# A fitted model's guesses for possibly hypothetical materials

Crystal  Symmetry  System  Method  Result
CoZnO2  Cmcm, #63  -  ML-r2SCAN shifted to the HSE06 gap  maximum theoretical PV efficiency for a 0.5-micrometer-thick absorber (direct absorption only) 6.2 %
Rb4GaCo2NiF13  C2/m, #12  -  ML-r2SCAN+U shifted to the HSE06 gap  birefringence value (Δn) at λ = 589 nm 0.0044
ZnMnGa4S8  C2, #5  evaluated at temperature T = 300 K  ML-r²SCAN  percentage of lattice thermal conductivity from wave-like tunnelling 0.9
Pt3IrPd2Sn3  P-62m  -  ML-r²SCAN  λ × ρ_0 17.4 ×10⁻¹⁶ Ω m²